Surrogate-model predictions

## corundum (alumina), H–Fe complex (H_i–Fe_i)
surrogate HSE results
binding energy (Fe_i⁰ + H_i⁺ ⇌ (Fe_i-H_i)⁺, energy released on pairing): 1.15 eV

## wurtzite GaN (P63mc), As on N's site next to F on N's site
ML-predicted HSE results
binding energy (As_N⁰ + F_N²⁺ ⇌ (As_N-F_N)²⁺, energy released on pairing): 0.21 eV

## tungstenite (tungsten disulfide) (P6_3/mmc, No. 194), N–As complex (N_i–As_S)
ML-HSE results
binding energy (As_S⁻ + N_i⁺ ⇌ (As_S-N_i)⁰, energy released on pairing): 1.03 eV

## cubic boron arsenide (F-43m, No. 216), vacancy–Cl complex (V_As–Cl_As)
estimated HSE results
binding energy (neutral defects, energy released on pairing): 1.41 eV

## h-boron nitride, vacancy–Fe complex (V_B–Fe_B)
estimated HSE results
binding energy (neutral defects, energy released on pairing): 2.75 eV

## β-Si3N4 (P63/m), Nb on Si's site next to interstitial Li
ML-predicted HSE results
binding energy (Nb_Si⁺ + Li_i⁺ ⇌ (Nb_Si-Li_i)²⁺, energy released on pairing): -0.36 eV

## sinoite (disilicon dinitride oxide), In–B complex (In_Si–B_Si)
estimated HSE results
binding energy (EF at midgap, energy released on pairing): -0.49 eV

## 4H-SiC (P63mc), Ge on Si's site next to Sr on C's site
surrogate HSE results
binding energy (neutral defects, energy released on pairing): 0.4 eV

## rhombohedral LaAlO3 (R-3c), N on O's site next to Si on Al's site
surrogate HSE results
binding energy (neutral defects, energy released on pairing): 3.88 eV

## diamond cubic silicon (Fd-3m, No. 227), Au–Au complex (Au_Si–Au_Si)
surrogate HSE results
binding energy (Au_Si⁻ + Au_Si⁻ ⇌ (Au_Si-Au_Si)²⁻, energy released on pairing): 1.27 eV

## α-beryllium oxide, Zr–F complex (Zr_Be–F_O)
surrogate HSE results
binding energy (F_O⁻ + Zr_Be⁻ ⇌ (F_O-Zr_Be)²⁻, energy released on pairing): 3.68 eV

## zinc-blende GaAs (F-43m), C on As's site next to Ga on As's site
ML-estimated HSE results
binding energy (C_As⁻ + Ga_As⁻ ⇌ (C_As-Ga_As)²⁻, energy released on pairing): -0.11 eV

## anatase TiO2 (I41/amd), Al on Ti's site next to Br on O's site
surrogate HSE results
binding energy (Al_Ti⁻ + Br_O⁺ ⇌ (Al_Ti-Br_O)⁰, energy released on pairing): 0.49 eV

## c-indium oxide, Cl–Ti complex (Cl_i–Ti_In)
estimated HSE results
binding energy (EF at midgap, energy released on pairing): -0.06 eV

## cubic scandium oxide, H–Ge complex (H_i–Ge_Sc)
ML-estimated HSE results
binding energy (Ge_Sc⁺ + H_i⁺ ⇌ (Ge_Sc-H_i)²⁺, energy released on pairing): 0.07 eV

## monoclinic HfO2 (P21/c), interstitial Cu next to interstitial O
ML-predicted HSE results
binding energy (Cu_i⁺ + O_i²⁻ ⇌ (Cu_i-O_i)⁻, energy released on pairing): 0.92 eV

## zinc-blende Si0.5Ge0.5, Cu–Sb complex (Cu_i–Sb_Si), chemically ordered alloy
ML-estimated HSE results
binding energy (neutral defects, energy released on pairing): 0.67 eV

## diamond-cubic Ge (Fd-3m), interstitial Na next to interstitial Ni
ML-HSE results
binding energy (Na_i⁺ + Ni_i⁰ ⇌ (Na_i-Ni_i)⁺, energy released on pairing): 0.09 eV

## HfZrO4 (Pc), C on O's site next to P on Hf's site, an ordered alloy
surrogate HSE results
binding energy (Fermi level at the host's own trapped hole's level, energy released on pairing): 1.09 eV

## cubic yttrium oxide, Ni–Cu complex (Ni_i–Cu_i)
surrogate HSE results
binding energy (Cu_i⁻ + Ni_i⁰ ⇌ (Cu_i-Ni_i)⁻, energy released on pairing): 0.56 eV

## CuAu-type In0.5Ga0.5As, Na–N complex (Na_i–N_As), chemically ordered alloy
surrogate HSE results
binding energy (neutral defects, energy released on pairing): -0.09 eV

## calcium fluoride (CaF2) (Fm-3m, No. 225), Na–N complex (Na_i–N_F)
surrogate HSE results
binding energy (N_F²⁺ + Na_i⁺ ⇌ (N_F-Na_i)³⁺, energy released on pairing): -0.73 eV

## molybdenite (molybdenum disulfide) (P6_3/mmc, No. 194), H–Fe complex (H_i–Fe_Mo)
estimated HSE results
binding energy (Fe_Mo⁰ + H_i⁻ ⇌ (Fe_Mo-H_i)⁻, energy released on pairing): 0.02 eV

## wurtzite aluminum nitride, Be–Li complex (Be_i–Li_Al)
ML-HSE results
binding energy (Li_Al⁻ + Be_i²⁺ ⇌ (Li_Al-Be_i)⁺, energy released on pairing): 2.78 eV